amorphous B–Si–Y–O (14.6 at.% B, 13.4 at.% Si, 9.3 at.% Y and 62.7 at.% O) was studied in ML-r2SCAN with HSE06's shift (remark: a learned potential made the glass; this method failed a lab check), where its estimated Tauc gap equals 6.69 eV.
Within ML-r2SCAN with HSE06's shift, amorphous GeSiS (atomic ratio Ge:Si:S = 26:36:38) (remark: a learned potential made the glass; this method failed a lab check) is found to have an estimated Tauc gap of 1.31 eV.
amorphous La–Mg–O (25.3 at.% La, 18.3 at.% Mg and 56.3 at.% O) was studied in ML-r2SCAN with HSE06's shift (remark: a learned potential made the glass; this method failed a lab check), where its estimated Tauc gap equals 4.92 eV.
amorphous Bi–Si–O (28.1 at.% Bi, 9.9 at.% Si and 62 at.% O) was studied in ML-r2SCAN with HSE06's shift (remark: a learned potential made the glass; this method failed a lab check), where its estimated Tauc gap equals 3.54 eV.
amorphous SrGeSb (atomic ratio Sr:Ge:Sb = 71:4:25) was studied in ML-r2SCAN with HSE06's shift (remark: a learned potential made the glass; this method failed a lab check), where its estimated Tauc gap equals 1.77 eV.
amorphous SiSeS (atomic ratio Si:Se:S = 72:26:2) was studied in ML-r2SCAN with HSE06's shift (remark: a learned potential made the glass; this method failed a lab check), where its estimated Tauc gap equals 1.52 eV.
amorphous HfBiGaSi (atomic ratio Hf:Bi:Ga:Si = 43:24:9:24) was studied in ML-r2SCAN with HSE06's shift (remark: a learned potential made the glass; this method failed a lab check), where its estimated Tauc gap equals 2.07 eV.
amorphous AsSeS (atomic ratio As:Se:S = 34:58:8) was studied in ML-r2SCAN with HSE06's shift (remark: a learned potential made the glass; this method failed a lab check), where its estimated Tauc gap equals 1.60 eV.
Within ML-r2SCAN with HSE06's shift, amorphous Al–Si–Ti–O (21.8 at.% Al, 12.6 at.% Si, 2.6 at.% Ti and 63 at.% O) (remark: a learned potential made the glass; this method failed a lab check) is found to have an estimated Tauc gap of 4.42 eV.
amorphous Ta–Hf–Ga–Al–O (12.5 at.% Ta, 10.2 at.% Hf, 6.3 at.% Ga, 4 at.% Al and 67.1 at.% O) was studied in ML-r2SCAN with HSE06's shift (remark: a learned potential made the glass; this method failed a lab check), where its estimated Tauc gap equals 4.92 eV.
amorphous Ge54As14Se20S12 was studied in ML-r2SCAN with HSE06's shift (remark: a learned potential made the glass; this method failed a lab check), where its estimated Tauc gap equals 0.58 eV.
Within ML-r2SCAN with HSE06's shift, amorphous Al72P11Si10K7 oxide (remark: a learned potential made the glass; this method failed a lab check) is found to have an estimated Tauc gap of 6.01 eV.
Within ML-r2SCAN with HSE06's shift, amorphous Hf47La29Ba24 oxide (remark: a learned potential made the glass; this method failed a lab check) is found to have an estimated Tauc gap of 5.29 eV.
amorphous HfSbSe (atomic ratio Hf:Sb:Se = 23:15:62) was studied in ML-r2SCAN with HSE06's shift (remark: a learned potential made the glass; this method failed a lab check), where its estimated Tauc gap equals 1.81 eV.
Within ML-r2SCAN with HSE06's shift, amorphous C75Ba25 oxide (remark: a learned potential made the glass; this method failed a lab check) is found to have an estimated Tauc gap of 6.11 eV.
Within ML-r2SCAN with HSE06's shift, amorphous GaSbTeSe (atomic ratio Ga:Sb:Te:Se = 7:18:10:65) (remark: a learned potential made the glass; this method failed a lab check) is found to have an estimated Tauc gap of 1.07 eV.
Within ML-r2SCAN with HSE06's shift, amorphous Ta45Hf38Zr17 oxide (remark: a learned potential made the glass; this method failed a lab check) is found to have an estimated Tauc gap of 4.83 eV.
amorphous Zr–Ti–Si–Y–O (14 at.% Zr, 9.2 at.% Ti, 6.5 at.% Si, 4.4 at.% Y and 65.9 at.% O) was studied in ML-r2SCAN with HSE06's shift (remark: a learned potential made the glass; this method failed a lab check), where its estimated Tauc gap equals 4.47 eV.
Within ML-r2SCAN with HSE06's shift, amorphous Si–B–Li–Al–O (16.6 at.% Si, 13.2 at.% B, 5 at.% Li, 3.9 at.% Al and 61.3 at.% O) (remark: a learned potential made the glass; this method failed a lab check) is found to have an estimated Tauc gap of 7.47 eV.
amorphous Ta–La–O (24.9 at.% Ta, 5.1 at.% La and 70 at.% O) was studied in ML-r2SCAN with HSE06's shift (remark: a learned potential made the glass; this method failed a lab check), where its estimated Tauc gap equals 4.75 eV.
Within ML-r2SCAN with HSE06's shift, amorphous Y–B–O (26.8 at.% Y, 13.2 at.% B and 60 at.% O) (remark: a learned potential made the glass; this method failed a lab check) is found to have an estimated Tauc gap of 5.85 eV.
amorphous Y43Al29Fe28 oxynitride with 44% N was studied in ML-r2SCAN with HSE06's shift (remark: a learned potential made the glass; this method failed a lab check), where its estimated Tauc gap equals 3.38 eV.
amorphous Si9Te91 was studied in ML-r2SCAN with HSE06's shift (remark: a learned potential made the glass; this method failed a lab check), where its estimated Tauc gap equals 0.59 eV.
amorphous Al–Mg–Ca–O (21.8 at.% Al, 12.9 at.% Mg, 9.8 at.% Ca and 55.5 at.% O) was studied in ML-r2SCAN with HSE06's shift (remark: a learned potential made the glass; this method failed a lab check), where its estimated Tauc gap equals 5.05 eV.